{"formula": "Cu6GeMg3Si2", "sg": "P-6m2", "xc": "ML-HSE06", "estimated energy band gap [eV]": 0.00}
{"formula": "AsAuH2S4", "sg": "I-42m", "xc": "ML-HSE06", "estimated energy band gap [eV]": 1.76}
{"formula": "K2PbSSe", "sg": "P21/m", "xc": "ML-HSE06", "estimated energy band gap [eV]": 1.80}
{"formula": "Ca2Ag9In", "sg": "R-3m", "xc": "ML-HSE06", "estimated energy band gap [eV]": 0.00}
{"formula": "CaCs4K4Sb8Zn7", "sg": "P-1", "xc": "ML-HSE06", "estimated energy band gap [eV]": 1.08}
{"formula": "Cu2La4Mg2Mo2Te7", "sg": "P4/nmm", "xc": "ML-HSE06", "estimated energy band gap [eV]": 0.00}
{"formula": "LiTl4Ag3S8", "sg": "P212121", "xc": "ML-HSE06", "estimated energy band gap [eV]": 0.86}
{"formula": "CeNa3S6U2", "sg": "C2/m", "xc": "ML-HSE06", "estimated energy band gap [eV]": 0.62}
{"formula": "TlNaSr2Cl6", "sg": "R3", "xc": "ML-HSE06", "estimated energy band gap [eV]": 5.47}
{"formula": "LiSrMgGaS4", "sg": "I-4", "xc": "ML-evGW0", "estimated energy band gap [eV]": 5.02}
{"formula": "MgO5PSb", "sg": "C2/c", "xc": "ML-HSE06", "estimated energy band gap [eV]": 4.61}
{"formula": "Ca16O48SnV15", "sg": "P-1", "xc": "ML-HSE06", "estimated energy band gap [eV]": 1.52}
{"formula": "CCe3I5", "sg": "C2/c", "xc": "ML-HSE06", "estimated energy band gap [eV]": 1.85}
{"formula": "CrVF7", "sg": "P-1", "xc": "ML-HSE06", "estimated energy band gap [eV]": 3.25}
{"formula": "RbMgLuSe3", "sg": "Cmcm", "xc": "ML-HSE06", "estimated energy band gap [eV]": 3.34}
{"formula": "Li13MgN14ScZr6", "sg": "Cm", "xc": "ML-HSE06", "estimated energy band gap [eV]": 2.83}
{"formula": "O2Sc", "sg": "C2/m", "xc": "ML-HSE06", "estimated energy band gap [eV]": 5.42}
{"formula": "MgB2Se4", "sg": "I-4", "xc": "ML-HSE06", "estimated energy band gap [eV]": 3.31}
{"formula": "LiMnNaSe2", "sg": "R32", "xc": "ML-HSE06+D3", "estimated energy band gap [eV]": 3.20}
{"formula": "NiO3Pd", "sg": "Imm2", "xc": "ML-HSE06", "estimated energy band gap [eV]": 1.36}
{"formula": "Gd8In4Ir12O6Sr3", "sg": "Cm", "xc": "ML-HSE06", "estimated energy band gap [eV]": 0.00}
{"formula": "As2Se6Sr9", "sg": "P-4m2", "xc": "ML-HSE06", "estimated energy band gap [eV]": 1.60}
{"formula": "GaSSe", "sg": "P21/c", "xc": "ML-GW (G₀W₀@r2SCAN)", "estimated energy band gap [eV]": 2.58}
{"formula": "Zr3TiPt2N", "sg": "Fd-3m", "xc": "ML-HSE06", "estimated energy band gap [eV]": 0.00}
{"formula": "YIrSbTe2", "sg": "Pnma", "xc": "ML-HSE06+D3", "estimated energy band gap [eV]": 0.00}
{"formula": "YMgAlSiO6", "sg": "C2", "xc": "ML-HSE06", "estimated energy band gap [eV]": 6.35}
{"formula": "C3Mo8N6Nb3Si4", "sg": "I-42m", "xc": "ML-HSE06", "estimated energy band gap [eV]": 0.00}
{"formula": "CaMgBe2Sn4P8", "sg": "P1", "xc": "ML-HSE06+D3", "estimated energy band gap [eV]": 1.75}
{"formula": "B6BeC", "sg": "C2/m", "xc": "ML-HSE06", "estimated energy band gap [eV]": 1.85}
{"formula": "CuC5NTl5Cl3", "sg": "P-1", "xc": "ML-HSE06", "estimated energy band gap [eV]": 1.62}
{"formula": "Cu6O15Ru4", "sg": "C2/m", "xc": "ML-HSE06", "estimated energy band gap [eV]": 0.03}
{"formula": "O4RuTi", "sg": "Cmmm", "xc": "ML-HSE06", "estimated energy band gap [eV]": 1.29}